None of the values below was calculated or measured; each is a machine-learned estimate of what the named method would yield. Some random noise has been added.

For the Ni(001)/X2 oxyorthosilicate-type Y2SiO5(001) boundary decorated with 6.2 atoms/nm² of S (remark: this method failed a lab check: a work of adhesion's change between two substrates), the relaxed adhesion energy (work per area to split the interface, minimized over which surface keeps the impurity) expected from surrogate r2SCAN+rVV10 is about 0.6 J/m².
Surrogate r2SCAN+rVV10 | Ba(110) on Co2Si-type Ni2Si(100) with 6.8e14 atoms/cm² of O where the two meet (remark: this method has passed no lab check, and failed one on pairs that react) | work of separation | 0.70 J/m2
The value we adopt for the surrogate HSE06 trapping energy (energy released when the neutral cluster binds one more neutral interstitial) of the complex formed when the Ti_i defect joins the Bi4V cluster in silicon is 0.4 eV.
We report the surrogate HSE06 binding energy (cost of moving the two defects far apart, all species neutral) for one Na atom in an interstitial position as a nearest neighbour of an interstitial Ta atom in Al2O3 (R-3c) as about 0.02 eV.
Our surrogate HSE06 estimate of the binding energy (separated minus paired, all defects neutral) for a pair of adjacent defects in quartz-type GeO2 comprising Be occupying one Ge site and Zn at a site normally held by Ge is 2.3 eV.
For one Mo atom in an interstitial position where V5Si3 meets SiGe(110) (remark: an idealized interface), the interface segregation energy at the surrogate r2SCAN level of theory is about -2.82 eV.
Method: surrogate HSE06; property: pairwise binding energy; structure: a defect pair in germanium with a substitutional Ca atom next to the Li-on-Ge substitution (remark: all defects neutral); value: 2.97 eV.
The relaxed separation work (lower of the values for leaving the impurity on the film or on the substrate) for the CuZn(110)/GaN(10-10) (wurtzite structure) junction incorporating H at 9.1 atoms per nm² (remark: not checked against measurements), according to surrogate r2SCAN, is 0.70 J/m².
Property: solute segregation energy (energy with the dopant at its preferred interface site less that with it in the semiconductor); system: the Ta5Si3 (relaxed from COD 1528331)/Si(111) interface with the Ta_i defect (remark: an idealized interface); surrogate r2SCAN value: about -2.78 eV.
With exchange and correlation described by surrogate HSE06, the binding energy (energy released when two neutral defects form a neutral pair) for the first-neighbour pair formed by the Pt interstitial and Sc on the Ga sublattice in Ga2O3 is 1.0 eV.
This section concerns Ti(0001) in contact with Ti-ended Ti5Si3(10-11) (Mn5Si3 structure) across an interface containing a sheet density of 2.5e14 C atoms per cm² (remark: this method has passed no lab check, and failed one on pairs that react), whose relaxed work of separation in surrogate r2SCAN+rVV10 is 4.31 J/m².
The surrogate r2SCAN prediction for the segregation energy (negative when the best interface site is more stable than a site inside the semiconductor) of substitutional Zn at the boundary between Si(001) and a film of Pt3In (remark: an idealized interface) is -1.7 eV.
